These calculated values have been blurred a little, so none is exact.

The energy relative to the main interface site (in place of Ge, in the second atomic layer of Ge) obtained with approximate r2SCAN for substitutional Tl on Ge or Si sites at the Ge/Si(110) interface (areal density 1.59 × 10¹⁴ cm⁻²) is 0.03 eV.
Modelling the Si/Si$_{0.75}$Ge$_{0.25}$(001) heterojunction with Na incorporated interstitially at the interface (areal density 1.66 × 10¹⁴ cm⁻²) (remark: the alloy is an ordered stand-in) with approximate r2SCAN, one finds that the energy relative to the main interface site (as an interstitial, in the interface) is about 0.1 eV.
Result for interstitial Cu at the AlAs/GaAs(001) interface (areal density 1.56 × 10¹⁴ cm⁻²), approximate r2SCAN level, segregation energy (from the interior of AlAs): about 0.0 eV.
Going by approximate r2SCAN, the migration barrier (within the (0 0 1) plane) for vacancy-assisted diffusion of substitutional iron on lanthanum sites in La$_2$O$_3$ (lanthanum oxide) (P$\bar{3}$m1, hexagonal, triply negative, unpaired electrons: 5) should be 1.36 eV.
As for migration of the manganese interstitial in GaN (gallium nitride) (P6$_3$mc, wurtzite, doubly positive, unpaired electrons: 5), the migration barrier (within the (0 0 1) plane) with approximate HSE06 comes out at about 1.48 eV.
Property: partition energy (inside Si0.5Ge0.5 less inside Si); system: Li as an interstitial at the interface of Si0.5Ge0.5 on Si(111) (1.95×10¹⁴ per cm²) (remark: the alloy is an ordered stand-in); approximate HSE06 value: -0.04 eV.
What does approximate HSE06 give for the binding energy (positive if they attract) (between neutral defects) of the complex formed by a carbon atom occupying a silicon lattice site and a vacant silicon site in quartz (SiO$_2$) (P3$_2$21) (remark: C_Si–v_Si(0) may not be converged; C_Si–v_Si can rearrange into a lower defect)? 0.4 eV.
